Crystal & Symmetry & Functional & Shear modulus [GPa] \\
\hline
NaSn2Sb2 & P63/mmc & ML-r2SCAN+rVV10 & 14 \\
Os3Se & Cmcm & ML-r2SCAN & 63 \\